At the ML-r²SCAN level, orthorhombic BaNbO2N in Pmc21 shows a minimum lattice thermal conductivity of 1.2 W/(m K). According to ML-r²SCAN, cubic Li9In3Ag10Pd6 in Fm-3m (remark: probably metallic, and in good metals electrons carry most of the heat) has a minimum lattice thermal conductivity of 0.63 W/(m K). According to ML-r²SCAN, cubic Mn3Nb9Co7Rh in Fm-3m (remark: probably metallic, and in good metals electrons carry most of the heat) has a minimum lattice thermal conductivity of 1.1 W/(m K). According to ML-r²SCAN, tetragonal Nb4GeSi2As in P-4m2 (remark: probably metallic, and in good metals electrons carry most of the heat) has a minimum lattice thermal conductivity of 1.2 W/(m K). At the ML-r2SCAN+rVV10 level, tetragonal BeGa2Te4 in I-42m shows a minimum lattice thermal conductivity of 0.47 W/(m K). At the ML-r²SCAN level, Sc2RhAu in Amm2 (remark: probably metallic, and in good metals electrons carry most of the heat) shows a minimum lattice thermal conductivity of 0.64 W/(m K). At the ML-r²SCAN level, tetragonal ScNbP in P4/nmm (remark: probably metallic, and in good metals electrons carry most of the heat) shows a minimum lattice thermal conductivity of 1.1 W/(m K). According to ML-r²SCAN, Sc3RuPdPtGa3 in P-6 (remark: probably metallic, and in good metals electrons carry most of the heat) has a minimum lattice thermal conductivity of 0.77 W/(m K). At the ML-r²SCAN level, monoclinic CaHfGe2 in P21/m (remark: probably metallic, and in good metals electrons carry most of the heat) shows a minimum lattice thermal conductivity of 0.73 W/(m K). At the ML-r²SCAN level, K4Ga8Rh2Se3O26 in R-3 shows a minimum lattice thermal conductivity of 1.2 W/(m K). At the ML-r²SCAN level, orthorhombic SrMn4Al2Co2Ru4 in Immm (remark: probably metallic, and in good metals electrons carry most of the heat) shows a minimum lattice thermal conductivity of 1.0 W/(m K). According to ML-r²SCAN, Ca2Zr4GaGe3 in P-4m2 (remark: probably metallic, and in good metals electrons carry most of the heat) has a minimum lattice thermal conductivity of 0.74 W/(m K). According to ML-r²SCAN, rhombohedral YPt2AlN in R3m (remark: probably metallic, and in good metals electrons carry most of the heat) has a minimum lattice thermal conductivity of 0.8 W/(m K). At the ML-r²SCAN level, orthorhombic Au2AgIn3 in Pmm2 (remark: probably metallic, and in good metals electrons carry most of the heat) shows a minimum lattice thermal conductivity of 0.40 W/(m K). According to ML-r²SCAN, cubic ScBF6 in Fm-3m has a minimum lattice thermal conductivity of 1.5 W/(m K). At the ML-r2SCAN+rVV10 level, triclinic ScSbTeH2O8 in P-1 shows a minimum lattice thermal conductivity of 1.4 W/(m K). According to ML-r²SCAN, YPt4In6 in I-42m (remark: probably metallic, and in good metals electrons carry most of the heat) has a minimum lattice thermal conductivity of 0.61 W/(m K). According to ML-r²SCAN, trigonal TiFeAs2 in P-3m1 (remark: probably metallic, and in good metals electrons carry most of the heat) has a minimum lattice thermal conductivity of 1.0 W/(m K). According to ML-r2SCAN+U, monoclinic CaMo2O3(PO4)(P2O7) in Cc has a minimum lattice thermal conductivity of 1.3 W/(m K). At the ML-r²SCAN level, Ir3PdAl4 in P4/mmm (remark: probably metallic, and in good metals electrons carry most of the heat) shows a minimum lattice thermal conductivity of 1.1 W/(m K). At the ML-r²SCAN level, monoclinic Sr2TlSiGeSe7 in P21/m shows a minimum lattice thermal conductivity of 0.39 W/(m K). According to ML-r²SCAN, tetragonal ordered CdRh2Sn0.5Ge0.5 in P4/mmm (remark: probably metallic, and in good metals electrons carry most of the heat) has a minimum lattice thermal conductivity of 0.8 W/(m K). At the ML-r²SCAN level, triclinic Ti4ZnGe11 in P1 (remark: probably metallic, and in good metals electrons carry most of the heat) shows a minimum lattice thermal conductivity of 1.1 W/(m K). According to ML-r²SCAN, Zn4In2GePt2 in P-3m1 (remark: probably metallic, and in good metals electrons carry most of the heat) has a minimum lattice thermal conductivity of 0.55 W/(m K).